Surrogate-model predictions (not calculations):

With ML-r2SCAN, we obtain for orthorhombic Ba3KNpO15S3 (P212121) an effective hole mass of 46 m_0.
Calculations on orthorhombic Ag3S2TaTe2 (Cmm2) with ML-r²SCAN+rVV10 yield an effective hole mass of 0.58 m_0.
Calculations on orthorhombic Cu2Ga2MnS6Ta (Pna21) with ML-r²SCAN+rVV10 yield an effective hole mass of 2.13 m_0.
With ML-r2SCAN, we obtain for rhombohedral Ba2N6W2Zr (R-3m) an effective hole mass of 1.09 m_0.
Calculations on Hf(SO4)2·2H2O (P21/c) with ML-r²SCAN+rVV10 yield an effective hole mass of 8.7 m_0.
Calculations on orthorhombic EuGaO3 (Pna21) with ML-r²SCAN, averaged at 300 K, over all directions yield a direction-averaged hole mass of 8.2 m_0.
Calculations on monoclinic Ca5Hf5N18Ti6 (P2) with ML-r2SCAN yield an effective hole mass of 0.79 m_0.
With ML-r²SCAN+U, we obtain for rhombohedral Cl3F30Mn3Na11 (R-3c) an effective hole mass of 25.6 m_0.
With ML-r2SCAN, we obtain for rhombohedral AsMgO3 (R3) an effective hole mass of 3.5 m_0.
With ML-r²SCAN+rVV10, we obtain for triclinic Br8Cu2SnTl (P-1) an effective hole mass of 5.3 m_0.
Calculations on orthorhombic BaHo2O4 (Pnma) with ML-r2SCAN yield an effective hole mass of 3.04 m_0.
Calculations on Li2In3Au5Cl10 (R-3) with ML-r²SCAN+rVV10 yield an effective hole mass of 2.95 m_0.
Calculations on rhombohedral K2O6SnTe (R3) with ML-r2SCAN yield an effective hole mass of 17.2 m_0.
With ML-r2SCAN, we obtain for triclinic O12Te3W (P-1) an effective hole mass of 4.2 m_0.
With ML-r2SCAN, we obtain for orthorhombic Li2O4Se (Fddd) an effective hole mass of 4.4 m_0.
Calculations on monoclinic HgI6K2U (C2/c) with ML-r²SCAN+U+rVV10 yield an effective hole mass of 4.4 m_0.